README: all listed values are machine-learned estimates of what the stated method would give and should not be cited as calculations or measurements. Some random noise has been added.

Estimated neutral-pair binding energy (positive when the pair is more stable than its separate neutral parts) for germanium containing Mo substituting for Ge and H on a host lattice site as nearest neighbours (surrogate HSE06): about 1.94 eV.
For the binding energy (drop in energy from two distant neutral defects to one neutral pair) for a complex of Al substituting for Ge and the Se-on-Ge substitution at nearest-neighbour separation in SiGe, ordered as zinc blende (the real alloy is random), the surrogate HSE06 value is about 1.1 eV.
Surrogate HSE06 predicts the neutral-pair binding energy (positive when the pair is more stable than its separate neutral parts) for an extra F atom between lattice sites with the Ni interstitial as its nearest neighbour in Ge (Fd-3m) to be 0.5 eV.
The short answer is that the surrogate HSE06 sequential binding energy (energy with which the preformed neutral cluster holds one further neutral interstitial) for the complex formed when interstitial Ta joins a vacancy with three Sb on neighbouring lattice sites in germanium is 2.4 eV.
